Predictions of a model fitted to DFT for real and hypothetical materials

We ran ML-r2SCAN+rVV10 on amorphous Ta22Sb18Se60 (remark: a learned potential made the glass) and found that its density (d) is 6.6 g/cm3.
When monolayer MoSe2 on Pb(111) is calculated with ML-r2SCAN+rVV10, the Wad (unrelaxed) is 0.4 J m-2.
We ran ML-DFT (r2SCAN) on Au with Ru in solid solution (600 K) and found that its Gibbs energy of GB segregation is -0.1 eV.
When Cd4O3Se (P63mc, #186) is calculated with ML-HSE06 with spin–orbit coupling, the average electron effective mass is 0.11 m_e.
We ran ML-DFT (r2SCAN) on PaRh2S6Tl3 (C2/m, #12) and found that its E_f is -0.9 eV/atom.
We ran an ML model of a dielectric-dependent hybrid with spin–orbit coupling on β-Al0.25In0.25Ga1.5O3/β-Al1.5Ga0.5O3 on β-Ga2O3(−201) (remark: this method failed a lab check) and found that its valence band offset ΔEv (positive if lower in β-Al1.5Ga0.5O3) is 0.5 eV.
When the interface of InxGa1−xAs (x = 0.625) with Cd0.5Zn0.5Te0.4375Se0.5625 on GaSb(110) is calculated with ML-HSE06 with spin–orbit coupling (remark: this method failed a lab check), the valence band offset ΔEv (positive if lower in Cd0.5Zn0.5Te0.4375Se0.5625) is 0.5 eV.
When LaAl0.75Sc0.25O3/LaAl0.75Y0.25O3 on NdGaO3(001) is calculated with an ML model of a dielectric-dependent hybrid with spin–orbit coupling (remark: this method failed a lab check), the conduction band offset ΔEc (positive if lower in LaAl0.75Sc0.25O3) is 0.2 eV.
We ran ML-r2SCAN+U and HSE06 on Ag3ErO3 (I-4m2, #119) and found that its static εr is 12.
When CuO5ScV (Amm2, #38) is calculated with ML-DFT (r2SCAN), the electronic dielectric constant is 4.9.
When Ba2N12P2Ti4Zn3 (P21/c, #14) is calculated with ML-DFT (r2SCAN), the effective mass of a hole (m*h) is 2.1 m_e.
When Ba6In8Nb5Ta (Cmmm, #65) is calculated with ML-DFT (r2SCAN), the ωp is 2.2 eV.
We ran ML-DFT (r2SCAN) on AgB2Be2O9Zn3 (P-1, #2) and found that its average electron effective mass is 7 m_e.
We ran ML-PBE0 on O4RaSr3 (Pm-3m, #221) and found that its electronic dielectric constant is 3.5.
When BaScGaSe4 (P21/m) is calculated with ML-hybrid DFT (HSE06), the estimated Eg is 1.8 eV.
When an oxygen-site vacancy in C9H13ClO4 (P21, #4) is calculated with ML-DD-RSH-CAM (remark: further charges may be stable), the acceptor ionization energy (0/-1) is 6.8 eV.
We ran ML-DFT (r2SCAN) on CaFeLaPt (P4mm, #99) and found that its E_f is -0.4 eV/atom.
When Nb6Ir3PtRh6 (C2/m) is calculated with ML-DFT (PBEsol), the estimated Eg is 0.0 eV.
We ran ML-r2SCAN+rVV10 on the HfSi2(111)/Ta(110) interface (remark: this method failed a lab check) and found that its ideal work of separation (W_sep) is 4.0 J m-2.
When the (31-3) surface of Co10Ni2Si5SrTi2 (Cm, #8) is calculated with ML-DFT (r2SCAN), the WF is 4.0 eV.
We ran ML-DFT (r2SCAN) on AsGe5Li3MgTe9 (P-1, #2) and found that its r2SCAN-BTE orientationally averaged lattice thermal conductivity at 300 K in the isotopically pure limit is 0.6 W/(m K).
We ran ML-r2SCAN+rVV10 on Ag2S6Sb3 (C2/m, #12) and found that its bulk modulus is 58 GPa.
When a-(WO3)0.98(Al2O3)0.02 is calculated with ML-r2SCAN with HSE06's shift (remark: a learned potential made the glass; this method failed a lab check), the estimated E_Tauc is 4.0 eV.
We ran ML-DFT (r2SCAN) on the (10-12) surface of Au7CaFe2Mg6Pd2 (P3m1, #156) and found that its WF is 3.9 eV.
When Fm-3m TbTe(100) on P63/mmc SrCuAs(11-20) is calculated with ML-r2SCAN+rVV10 with HSE06 band edges (remark: this method failed a lab check; 4f levels left out), the Schottky barrier height for electrons is 0.4 eV.
When Ba5PdP (P21/m) is calculated with ML-r2SCAN+rVV10, the estimated Eg is 0.0 eV.
When La6MgO20Ta4 (P-1, #2) is calculated with ML-hybrid DFT (HSE06) (remark: without LO-TO splitting), the top zone-centre optical mode is 848 1/cm.
We ran ML-DFT (r2SCAN) on the (10-10) surface of Nb6CoAs2 (P-62m) and found that its WF is 4.1 eV.
We ran ML-r2SCAN+rVV10 with HSE06 band edges on the polar orthorhombic hafnia-structured ZrO2(210)/Cu(001) interface and found that its Schottky barrier height for electrons is 2.0 eV.
We ran ML-r2SCAN+rVV10 on single-layer MoSi2N4 contacted by TaS2 and found that its Wad (unrelaxed) is 0.3 J m-2.
When the (0001) surface of Ca7Ge3In8LaZn21 (P-3m1, #164) is calculated with ML-DFT-LDA, the surface energy σ is 0.8 J m-2.
When clinokurchatovite B2CaMgO5 is calculated with ML-DFT (r2SCAN), the bulk modulus is 101 GPa.